Surrogate-model predictions

* XeF2(101) (I4/mmm)/BaO2(001) (I4/mmm) junction: surrogate r2SCAN+rVV10 work of separation 0.41 J/m²
* YZn(100) (Pm-3m)/V3B4(112) (Immm) junction: surrogate r2SCAN+rVV10 work of separation 3.15 J/m²
* SrZrO3(100) (Pm-3m)/BiOF(001) (P4/nmm) junction: surrogate r2SCAN+rVV10 work of separation 0.89 J/m²
* I4/mcm Pt3Ge(211) on P4/mmm TaRu(101): surrogate r2SCAN+rVV10 work of separation 4.61 J/m²
* Hf3Si2(100) (P4/mbm)/Os(10-11) (P63/mmc) junction: surrogate r2SCAN+rVV10 work of separation 5.19 J/m²
* ZrGe2(010) (Cmcm)/PtSn(10-10) (P63/mmc) junction: surrogate r2SCAN+rVV10 work of separation 1.83 J/m²
* ZrB2(11-20) (P6/mmm)/NaI(110) (Fm-3m) junction: surrogate r2SCAN+rVV10 (remark: this method failed a lab check: work of separation) work of separation 0.78 J/m²
* SrMg(110) (Pm-3m)/IrGe4(10-11) (P3121) junction: surrogate r2SCAN+rVV10 work of separation 1.92 J/m²